ML estimates for materials that may not exist (not first-principles results)

When Rh₅Sc₂Zn (#38) is calculated with ML-r2SCAN, the Re εr at 633 nm wavelength is -5.
When Mg₅NiPd₄ (#123) is calculated with ML-r2SCAN, the Re εr at 633 nm wavelength is -9.
When AuBa₂ (#139) is calculated with ML-r2SCAN, the Re εr at 633 nm wavelength is -8.
When Hf₅MgNi₆ (#64) is calculated with ML-r2SCAN, the Re εr at 633 nm wavelength is 1.
When Sr₂Zn (#12) is calculated with ML-r2SCAN, the Re εr at 633 nm wavelength is -9.
When Mo₈Nb₃Os₂V₃W₈ (#189) is calculated with ML-r2SCAN, the Re εr at 633 nm wavelength is 0.
When Ag₂Mg₂PdTi₃Zn₄ (#25) is calculated with ML-r2SCAN, the Re εr at 633 nm wavelength is -2.
We ran ML-r2SCAN on BaNiSi2 (Pmmn) and found that its Re εr at 633 nm wavelength is 4.
We ran ML-r2SCAN on Co₇InN₂ (#225) and found that its Re εr at 633 nm wavelength is 1.
We ran ML-r2SCAN on Au₄Ba₃Ca₈ (#148) and found that its Re εr at 633 nm wavelength is -9.
We ran ML-r2SCAN on CoPt3 (Pm-3m) and found that its Re εr at 633 nm wavelength is -14.
When Cu₉MgSi₂ (#141) is calculated with ML-r2SCAN, the Re εr at 633 nm wavelength is -14.
When Ca₁₂Mg₃Y (#123) is calculated with ML-r2SCAN, the Re εr at 633 nm wavelength is -9.
When Y2NiSn7 (P4mm) is calculated with ML-r2SCAN, the Re εr at 633 nm wavelength is -10.
We ran ML-r2SCAN on PtSi5 (Cm) and found that its Re εr at 633 nm wavelength is 18.
We ran ML-r2SCAN on Ag₃In₂Ti₂ (#166) and found that its Re εr at 633 nm wavelength is 1.
We ran ML-r²SCAN+rVV10 on Bi₄FLa₄O₃Se₈ (#123) and found that its Re εr at 633 nm wavelength is 11.
We ran ML-r²SCAN+rVV10 on SbSr₄Te₃ (#166) and found that its Re εr at 633 nm wavelength is 5.
When B₂OsTm (#62) is calculated with ML-r2SCAN, the Re εr at 633 nm wavelength is 9.
When NiPt₂Y (#166) is calculated with ML-r2SCAN, the Re εr at 633 nm wavelength is -6.
We ran ML-r2SCAN on Au₃Mg₂RuSc₂ (#123) and found that its Re εr at 633 nm wavelength is -7.
We ran ML-r2SCAN on Cu₂Ni₃V₂ (#65) and found that its Re εr at 633 nm wavelength is -2.
We ran ML-r2SCAN on CoPdSc (#189) and found that its Re εr at 633 nm wavelength is 1.
We ran ML-r2SCAN on YP4Ru5 (P4/mmm) and found that its Re εr at 633 nm wavelength is 8.
When Mg₄PdRh₅ (#11) is calculated with ML-r2SCAN, the Re εr at 633 nm wavelength is -9.
We ran ML-r2SCAN on B₂Lu₃Ni₇ (#194) and found that its Re εr at 633 nm wavelength is -5.
We ran ML-r2SCAN on BaCu₂Ni (#166) and found that its Re εr at 633 nm wavelength is -3.
We ran ML-r2SCAN on GeN₅Ti₄ (#87) and found that its Re εr at 633 nm wavelength is -8.
When Ca3Ni2Cu7 (R-3m) is calculated with ML-r2SCAN, the Re εr at 633 nm wavelength is -8.
We ran ML-r2SCAN on AgGaIn₂Sb (#11) and found that its Re εr at 633 nm wavelength is -22.
When Ag₂Ca₁₄La₂₁Pd₃₂Sc₃ (#12) is calculated with ML-r2SCAN, the Re εr at 633 nm wavelength is -3.
When Ge₄Pb₂Th₃ (#12) is calculated with ML-r2SCAN, the Re εr at 633 nm wavelength is 2.